These notes report only estimates from a machine-learned model of what the named methods would give, not calculations or measurements. Some random noise has been added.

For an overlayer of NiAl(110) on FeB-structured ZrSi(111) with zirconium at a coverage of 0.56 ML at the buried interface (remark: this method has passed no lab check, and failed one on pairs that react), the ML-estimated r2SCAN+rVV10 separation energy per unit area (after relaxation, impurity kept on the side that minimizes the energy) is 3.4 J/m^2.
What does ML-estimated r²SCAN give for the relaxed film-substrate work of separation of Al-terminated 211 MAX-structured Ti2AlC(0001) coated with Ca(111), with 3.1e14 atoms/cm² of hydrogen at the boundary (remark: not checked against measurements)? 1.4 J/m^2.
Note that the ML-estimated r²SCAN separation energy per unit area (after relaxation, impurity kept on the side that minimizes the energy) for Mo(110) bonded to bixbyite-structured Y2O3(110) with an amount of nitrogen equivalent to 0.92 ML in between (remark: not checked against measurements) is 1.5 J/m^2.
We report the ML-estimated HSE binding energy (positive if they attract) (between neutral defects) for F substituting for Ge complexed with Cd substituting for Si in zinc-blende SiGe (F-43m, no. 216, ordered mixed crystal) as about 2.2 eV.
In this work, the interfacial work of separation (both surfaces relaxed, impurity retained by the one that binds it more strongly) for an interface holding 7.5e14 atoms/cm² of oxygen between NiAl(110) and rock salt-structured ZrC(001) (remark: this method has passed no lab check, and failed one on pairs that react) at the ML-estimated r2SCAN+rVV10 level is 0.8 J/m^2.
For nitrogen on the Si sublattice at the interface between Ru2Si and SiGe(100) (remark: an idealized interface), the best-site segregation energy (interface minus semiconductor interior) expected from ML-estimated r²SCAN is about -2.0 eV.
For interstitial copper at the interface between Y3Si5 and SiGe(100) (remark: an idealized interface), the segregation energy (negative when the best interface site is more stable than a site inside the semiconductor) at the ML-estimated r²SCAN level of theory is -2.50 eV.
